Estimated by a model fitted to DFT

R-3c AlF3(10-11) on R-3c TeO3(0001) by surrogate r2SCAN+rVV10 => work of interfacial separation 1.44 J/m²